# ML estimates for materials that may not exist (not first-principles results)

ML-r2SCAN run on β-Ti, dilute La impurity finished: ΔH_sol (elemental solute reference) = 1.64 eV
ML-r2SCAN run on fcc Cu, dilute W impurity finished: ΔH_sol (elemental solute reference) = 2.58 eV
ML-r2SCAN run on fcc Zr, dilute Zn impurity finished: ΔH_sol (elemental solute reference) = -0.17 eV
ML-r2SCAN run on fcc Sc, dilute Mo impurity finished: ΔH_sol (elemental solute reference) = 0.86 eV
ML-r2SCAN run on Mn [I-43m], dilute Bi impurity finished: ΔH_sol (elemental solute reference) = 0.65 eV
ML-r2SCAN run on Pt [P63/mmc], dilute Sb impurity finished: ΔH_sol (elemental solute reference) = -0.57 eV
ML-r2SCAN run on Cr [Im-3m], dilute Al impurity finished: ΔH_sol (elemental solute reference) = -0.40 eV
ML-r2SCAN+rVV10 run on C [P63/mmc], dilute Cu impurity finished: ΔH_sol (elemental solute reference) = 6.87 eV